Q: What does ML-DFT (r2SCAN) give for tetragonal Er₃WN₃ [P4/nmm, No. 129]?
A: The imaginary part of the dielectric constant at a wavelength of 633 nm is 8.8.

Q: What does ML-DFT (r2SCAN) give for cubic SrNi₄Bi₁₂ [Im3̄, No. 204]?
A: The imaginary part of the dielectric constant at a wavelength of 633 nm is 25.5.